| compound | method | remark | formation energy [eV/atom] |
|---|---|---|---|
| amorphous Ti69Al26Se5 oxide | ML-r2SCAN+rVV10 | a learned potential made the glass | -3.2 |
| a-SiO₂-HfO₂ (molar ratio 71:29) | ML-r2SCAN+rVV10 | a learned potential made the glass | -3.1 |
| a-ZrO₂-TiO₂-SiO₂ (molar ratio 79:14:7) | ML-r2SCAN+rVV10 | a learned potential made the glass | -3.6 |
| a-Na₂O–SiO₂–MgO (31.6 mol% Na₂O, 47.4 mol% SiO₂, 21.1 mol% MgO) | ML-r2SCAN+rVV10 | a learned potential made the glass | -2.7 |
| a-Al₂O₃–HfO₂–CaO (31.6 mol% Al₂O₃, 34.2 mol% HfO₂, 34.2 mol% CaO) | ML-r2SCAN+rVV10 | a learned potential made the glass | -3.4 |
| a-SiO₂–Y₂O₃–Al₂O₃ (60.1 mol% SiO₂, 21 mol% Y₂O₃, 18.9 mol% Al₂O₃) | ML-r2SCAN+rVV10 | a learned potential made the glass | -3.3 |
| Co₆₆P₃₄ amorphous alloy | ML-r²SCAN | a learned potential made the glass | -0.3 |
| amorphous Ta75Cu25 | ML-r²SCAN | a learned potential made the glass | 0.2 |
| a-Se₆₁Si₃₉ | ML-r2SCAN+rVV10 | a learned potential made the glass | -0.3 |
| a-Si₅₇N₂₀H₁₅O₈ (mass density 2.185 g cm⁻³) | ML-r2SCAN+rVV10 | a learned potential made the glass | -0.6 |
| Ni₅₁W₄₉ amorphous alloy | ML-r²SCAN | a learned potential made the glass | 0.2 |
| a-As₆₅Te₂₇Cr₈ | ML-r2SCAN+rVV10 | a learned potential made the glass | 0.1 |